ML-DFT-HSE06 predicts that LiMg2AlS4 in I-4 has an optical dielectric constant of 3.85.
ML-r²SCAN+rVV10 predicts that Sn(100) in contact with ZnO(10−10) (wurtzite structure) (remark: this method failed a lab check) has a W_sep of 0.94 J/m^2.
ML-DFT-r2SCAN predicts that amorphous Ni42Fe24Co24Zr10 (remark: a learned potential made the glass) has an energy of formation of -0.04 eV/atom.
ML-DFT-HSE06 predicts that nitrogen incorporated on the oxygen sublattice in Pb2HfTiO6 (lead hafnium titanium oxide) in P-1 (remark: further charges may be stable) has a transition level ε(0/-) measured from the VBM of 0.82 eV.
ML-DFT-r2SCAN predicts that a (010)-oriented surface of CsAu2Ge2 (cesium gold germanide) in Fmmm has a vacuum work function of 2.17 eV.
ML-r²SCAN+rVV10 with HSE06 band edges predicts that CaPdF6(01-12) [R-3]/CuInS2(101) [I-42d] has a ΔEv (CaPdF6 relative to CuInS2) of -3.15 eV.
ML-DFT-r2SCAN gives amorphous Ni71Al15Pt14 (remark: a learned potential made the glass; the modulus is about 15% above a fully relaxed glass's) a modulus of elasticity in tension of 123 GPa.
ML-DFT-HSE06 gives La6GaO6N3 in Cmcm a predicted energy band gap of 1.98 eV.